Estimates, from a fitted model

For each compound: ML-estimated band gap [electron volts]; ML-estimated heat conductivity [W/(m K)]; ML-estimated formation enthalpy [eV per atom]; ML-estimated Debye temperature Θ_D [K]; ML-estimated thermal expansion coefficient α [10⁻⁶/K]
Ba3SnRuO7: 1.1 1.72 -2.5 356 11.2
Ag0.81InMn0.19Te2: 1.0 0.99 -0.33 155 8.3
ZnCd0.03Hg2.97S2Cl4: 2.6 0.411 -0.8 146 23.5
InTm3O6: 4.5 6.3 -3.5 394 8.8
AgAl0.9Sc0.1GeSe4: 2.1 0.64 -0.60 209 9.0
Hf18H42Bi2Br9N3: 1.7 2.22 -0.73 262 15.9
Co3ZrCs8Br18: 2.8 0.498 -1.6 128 31.4
VTi2Se4: 0.15 2.12 -1.2 301 14.1
W2Na4OF10: 2.2 1.61 -2.8 302 22.0
Cd3As1.4P0.6: 0.18 1.56 -0.16 193 13.7
CoNaTe2: 0.46 2.91 -0.51 217 20.1
Te0.94Mo0.06WO4 (No. 65): 2.3 2.58 -1.7 275 10.1
Co4Lu8Ba5O21: 2.3 1.84 -3.1 341 11.5
Li1.96Cs0.04ZnBr4: 5.5 0.91 -1.6 170 33.5
CuSb0.18Bi0.82S2: 1.0 0.55 -0.35 226 11.6
BaSr2Mg2ZnSb4: 0.8 1.02 -0.9 229 15.1